Estimates for ideal, clean interfaces

Within estimated r2SCAN+rVV10, a film of trigonal La2O2S(0001) on rhombohedral RbIO3(11-20) is found to have a work of separation (WoS) of 0.8 J/m^2. P21/c Pd7Se2(001) on R-3c Zr3O(10-11) was studied in estimated r2SCAN+rVV10, where its work of separation (WoS) equals 4.3 J/m^2. Within estimated r2SCAN+rVV10, a film of rhombohedral Pt3Te4(0001) on α-BaCu2S2(101) (remark: this method failed a lab check: work of separation) is found to have a work of separation (WoS) of 0.5 J/m^2. Within estimated r2SCAN+rVV10, the RuAl(110)/Ti-terminated Ti3SiC2(0001) (312 MAX structure) interface (remark: this method has passed no lab check, and failed one on pairs that react) is found to have an interfacial cleavage energy of 4.9 J/m^2. Within estimated r2SCAN+rVV10, a film of cubic ZrIr3(111) on orthorhombic CrSBr(001) (remark: this method failed a lab check: work of separation) is found to have a work of separation (WoS) of 0.6 J/m^2. a film of L21 Co2FeAl(110) on tetragonal Ta2Se(001) was studied in estimated r2SCAN+rVV10, where its work of separation (WoS) equals 1.1 J/m^2. Within estimated r2SCAN+rVV10, the Co(0001)/B-terminated W2B(001) (CuAl2 structure) interface (remark: this method has passed no lab check, and failed one on pairs that react) is found to have an interfacial cleavage energy of 4.7 J/m^2. Within estimated r2SCAN+rVV10, P6/mmm ScB2(0001) on C2/m Nb6C5(021) is found to have a work of separation (WoS) of 4.2 J/m^2. a film of orthorhombic Pd3B(110) on cubic Li3Sb(100) was studied in estimated r2SCAN+rVV10 (remark: this method failed a lab check: work of separation), where its work of separation (WoS) equals 2.2 J/m^2. a film of cubic CuCl(100) on cubic ZnS(100) was studied in estimated r2SCAN+rVV10, where its work of separation (WoS) equals 1.7 J/m^2. a film of rhombohedral AgInO2(11-20) on orthorhombic SrZnO2(100) was studied in estimated r2SCAN+rVV10, where its work of separation (WoS) equals 1.2 J/m^2. the Zr(0001)/WO3(−101) (monoclinic tungsten trioxide structure) interface was studied in estimated r2SCAN+rVV10 (remark: this method failed a lab check: a work of adhesion's change between two substrates), where its interfacial cleavage energy equals 2.6 J/m^2. a film of orthorhombic Sb2S3(100) on monoclinic Cu2SiSe3(010) was studied in estimated r2SCAN+rVV10, where its work of separation (WoS) equals 0.3 J/m^2. Within estimated r2SCAN+rVV10, a film of cubic FeCo(110) on tetragonal MoO2(100) is found to have a work of separation (WoS) of 2.1 J/m^2. Within estimated r2SCAN+rVV10, a film of B2 YAg(110) on CsCl-type TbZn(110) is found to have a work of separation (WoS) of 2.3 J/m^2. a film of fcc Pd(100) on orthorhombic ScGe(111) was studied in estimated r2SCAN+rVV10, where its work of separation (WoS) equals 3.9 J/m^2. Within estimated r2SCAN+rVV10, a film of monoclinic LaTaO4(001) on cubic Na2Se(110) is found to have a work of separation (WoS) of 0.6 J/m^2. P21/c PrCuS2(001) on Pmc21 ScAlN2(010) [wurtzite (10-10)] was studied in estimated r2SCAN+rVV10, where its work of separation (WoS) equals 1.4 J/m^2. a film of cubic SrS(100) on scheelite CaWO4(001) was studied in estimated r2SCAN+rVV10, where its work of separation (WoS) equals 0.4 J/m^2. Within estimated r2SCAN+rVV10, a film of rhombohedral AlF3(11-20) on orthorhombic ScAlO3(100) is found to have a work of separation (WoS) of 1.4 J/m^2. Within estimated r2SCAN+rVV10, a film of cubic FeCo(110) on fluorite-type PrH2(111) is found to have a work of separation (WoS) of 2.7 J/m^2. a film of orthorhombic Ru5Si3(010) on tetragonal Hf3Te2(001) was studied in estimated r2SCAN+rVV10, where its work of separation (WoS) equals 1.2 J/m^2. Within estimated r2SCAN+rVV10, a film of fcc Pt(110) on rock-salt KH(100) (remark: this method failed a lab check: work of separation) is found to have a work of separation (WoS) of 2.3 J/m^2. Within estimated r2SCAN+rVV10, a film of cubic MgAu(111) on hexagonal MgB2(10-10) is found to have a work of separation (WoS) of 2.3 J/m^2. a film of anti-ThCr2Si2-type La2BiO2(101) on orthorhombic CaBr2(100) was studied in estimated r2SCAN+rVV10 (remark: this method failed a lab check: work of separation), where its work of separation (WoS) equals 0.6 J/m^2. Within estimated r2SCAN+rVV10, a film of CsCl-type HoHg(100) on hexagonal Nb5N6(0001) is found to have a work of separation (WoS) of 3.3 J/m^2. Within estimated r2SCAN+rVV10, a film of fluorite-type DyH2(111) on hexagonal SrAg5(10-10) is found to have a work of separation (WoS) of 1.5 J/m^2. Within estimated r2SCAN+rVV10, I4/m Ti5Te4(110) on P42/mnm Ti2N(110) is found to have a work of separation (WoS) of 2.1 J/m^2. a film of tetragonal TiH2(112) on CsCl-type NdCd(110) was studied in estimated r2SCAN+rVV10, where its work of separation (WoS) equals 2 J/m^2. P63/mmc Zn(0001) on P63/mmc InGaO3(0001) was studied in estimated r2SCAN+rVV10 (remark: this method failed a lab check: work of separation), where its work of separation (WoS) equals 0.9 J/m^2. Within estimated r2SCAN+rVV10, Fm-3m Pb(100) on Cmc21 Bi2SiO5(100) (remark: this method failed a lab check: work of separation) is found to have a work of separation (WoS) of 0.6 J/m^2. a film of monoclinic TaS3(10-1) on orthorhombic Ca2SiO4(100) was studied in estimated r2SCAN+rVV10 (remark: this method failed a lab check: work of separation), where its work of separation (WoS) equals 0.5 J/m^2.